Read every value below as a machine-learned estimate of what the stated method would give, not as a calculation or measurement. Some random noise has been added.

The table lists the ML-estimated HSE06 E_b (neutral defects, energy cost of separating the pair) for a pair made of substitutional Si on the O site and substitutional Ga on the La site in hexagonal lanthanum sesquioxide (P-3m1) as 1.90 eV.
In the case of TiN (001) in contact with rock salt-type HfC (001) across an interface containing N at a dose of 1.4e15 cm^-2 (remark: this method has passed no lab check, and failed one on pairs that react), the relaxed separation energy per unit area from ML-estimated r2SCAN+rVV10 is 1.2 J m⁻².
ML-estimated r2SCAN best-site segregation energy for an extra F atom between lattice sites located at the Si (001)/Na (bcc) boundary (remark: an idealized interface): -4.0 eV.
When Pt3Sn (111)/Pd-terminated delafossite-type PdCoO2 (0001) with C at 0.42 monolayer coverage between film and substrate (remark: this method has passed no lab check, and failed one on pairs that react) is treated with ML-estimated r2SCAN+rVV10, the relaxed work of separation (cost per unit area of detaching the film, with the impurity on the more favourable face) is 3.6 J m⁻².
In ML-estimated HSE06, the binding energy E_b (energy cost of separating the pair) for neutral defects associated with a Zn interstitial defect adjacent to a vanadium interstitial defect in zincblende cadmium(II) telluride is about 1.4 eV.
The relaxed adhesion energy (work per area to split the interface, minimized over which surface keeps the impurity) for Nb (110) deposited over N at 3.4 atoms per nm² on CuAl2-type Ta2B (101) (remark: not checked against measurements), according to ML-estimated r2SCAN, is about 4.1 J m⁻².
The entry for Si substituting for Ge sitting between the Hf film and the Ge (110) surface (remark: an idealized interface) records the ML-estimated r2SCAN segregation energy as -0.2 eV.
If ML-estimated r2SCAN is used for one In atom in place of a host Si atom at the interface between NiSi2 and SiGe (110) (remark: an idealized interface), the resulting energy of segregation (dopant at the optimal interface site minus dopant in the semiconductor) is -0.4 eV.
System: a complex of one vacancy and three B on adjoining lattice sites in silicon (Si) after capturing one Na atom in an interstitial position (remark: all defects neutral); functional: ML-estimated HSE06; binding energy of the added interstitial: 4.0 eV.
Using ML-estimated r2SCAN, we find that the minimum segregation energy (interface minus semiconductor interior, at the most favourable site) for an interstitial Cu atom at the interface of HfZn2 on Si (110) (remark: an idealized interface) is -1.71 eV.
Turning to substitutional Zn on the Si site at the boundary between SiGe (110) and a film of Tm (hcp) (remark: an idealized interface), the ML-estimated r2SCAN interfacial segregation energy amounts to about -1.0 eV.
Within the ML-estimated r2SCAN approximation, the interfacial segregation energy for the Pd/Ge (001) interface with an interstitial H atom (remark: an idealized interface) takes the value -1.00 eV.
The pair binding energy for the Ca-on-Mo substitution in the first coordination shell of Bi occupying one Mo site in single-layer MoSe2 (remark: all defects neutral), according to ML-estimated HSE06, is 0.6 eV.
Property: segregation energy (negative when the best interface site is more stable than a site inside the semiconductor); system: an interstitial Ta atom at the interface of ZrN on Ge (001) (remark: an idealized interface); ML-estimated r2SCAN value: about -2.84 eV.
